These notes report only estimates from a machine-learned model of what the named methods would give, not calculations or measurements. Some random noise has been added.

The solute segregation energy (energy with the dopant at its preferred interface site less that with it in the semiconductor) obtained with surrogate r2SCAN for one Cu atom in an interstitial position sitting between the W (bcc) film and the Si(110) surface (remark: an idealized interface) is about -1.3 eV.
Going by surrogate r2SCAN, the segregation energy per atom (most stable interface position minus a position inside the semiconductor) for the Al interstitial at an interface site in the RuZn3/Si(001) stack (remark: an idealized interface) should be about -2.5 eV.
The surrogate r2SCAN value of the segregation energy (negative when the best interface site is more stable than a site inside the semiconductor) for the Hf_i defect at the interface that Si(111) forms with Al (remark: an idealized interface) is -3.4 eV.
As for the Ga-on-Si substitution at the V2C/Si(001) interface (remark: an idealized interface), the minimum segregation energy (interface minus semiconductor interior, at the most favourable site) with surrogate r2SCAN comes out at -0.7 eV.
Note on a substitutional Te atom located at the Ge(001)/Ta (bcc) boundary (remark: an idealized interface): segregation energy (dopant energy at the best interface site minus that inside the semiconductor) with surrogate r2SCAN is -2.2 eV.
Note on the Ag_i defect at an interface site in the Ti2Pd3/Si(001) stack (remark: an idealized interface): best-site segregation energy with surrogate r2SCAN is -2.4 eV.
We consider an interface between TaB2 and SiGe(110) containing Zn on a host lattice site (remark: an idealized interface), for which the surrogate r2SCAN interfacial dopant segregation energy is -1.4 eV.
In the surrogate r2SCAN description of one Au atom in an interstitial position at the plane of contact between Er and Si(001) (remark: an idealized interface), the segregation energy (minimum dopant energy over interface sites minus its energy within the semiconductor) is -4.13 eV.
Going by surrogate r2SCAN, the interfacial dopant segregation energy for C at a site normally held by Si at an interface site in the Zr5Pb3/Si(001) stack (remark: an idealized interface) should be about -0.4 eV.
